La3Mg4Pd4 [Immm] was studied in ML-DFT (r2SCAN), where its bulk modulus equals 66 GPa.